Machine-learning estimates, not calculations

1. zinc-blende GaAs, F on the As sublattice adjacent to substitutional Ba on the Ga site: ML-predicted HSE06 binding energy of the complex formed via Ba_Ga(-1) + F_As(+2) → Ba_Ga–F_As(+1) 2.15 eV
2. monoclinic HfO2 (P21/c), C at a site normally held by Hf next to one Ba atom in place of a host Hf atom: ML-predicted HSE06 association energy for Ba_Hf(0) + C_Hf(+1) → Ba_Hf–C_Hf(+1) 2.19 eV